Estimated by a model fitted to DFT

At the ML-estimated r2SCAN+rVV10 level, WC-type MoP(10$\bar{1}$0) grown on rhombohedral BiFeO$_{3}$(11$\bar{2}$0) (remark: this method failed a lab check: work of separation) shows a work of separation W$_{sep}$ of 1.5 J/m².